Rough figures, taken from calculations and perturbed at random.

Property: bulk-to-site segregation energy; system: S for Ge in the film (site 8, with 4 Ti and 2 Ge as neighbours) at a contact of amorphous Ti0.50(Si,Ge)0.50 on Si0.5Ge0.5, wide sample 3; approximate r2SCAN (VASP, relaxed) value: about -3.51 eV.
Approximate r2SCAN (Ansatz, unrelaxed) bulk-to-site segregation energy for B for Si in plane 1 (site 2, with 3 Co and 4 Si as neighbours) at a contact of amorphous Co0.50Si0.50 on Si, sample 1: -0.49 eV.
Approximate r2SCAN (VASP, relaxed) predicts the bulk-to-site segregation energy for the S dopant occupying Si site 2 in the film of an a-Ti0.50(Si,Ge)0.50-on-Si0.5Ge0.5 contact (coordination 5 Ti + 2 Ge + 1 Si, sample 22) to be -2.76 eV.
The approximate HSE06 + SOC bulk-to-site segregation energy for S substituting for Ge in plane 4 (site 5, 1 Ge and 3 Si neighbors) at the a-Ti0.50(Si,Ge)0.50/Si0.5Ge0.5 interface, wide sample 3 is -1.84 eV.
